Estimated by a model fitted to DFT

We ran surrogate r²SCAN+rVV10 on tetragonal SnO$_2$ (110) with a cubic MgAg (110) overlayer (remark: this method failed a lab check: work of separation) and found that its work of separation (WoS) is 1.96 J/m².

When hexagonal NbN (10$\bar{1}$0) with a hexagonal Ti$_2$AlN (0001) overlayer is calculated with surrogate r²SCAN+rVV10, the work of separation (WoS) is 4.94 J/m².